| Crystal | Theory | Remark | Density [g/cm³] |
|---|---|---|---|
| amorphous Sn31Zn28Ga27In14 oxide | ML-r²SCAN+rVV10 | a learned potential made the glass | 6.1 |
| a-Zn22.9Ga13.7W5O58.4 | ML-r²SCAN+rVV10 | a learned potential made the glass | 5.7 |
| MgSi metallic glass (atomic ratio Mg:Si = 73:27) | ML-r²SCAN | a learned potential made the glass | 2.1 |
| a-La–B–Si–O–N (25.7 at.% La, 11.8 at.% B, 6.1 at.% Si, 32.1 at.% O and 24.2 at.% N) | ML-r²SCAN+rVV10 | a learned potential made the glass | 5.3 |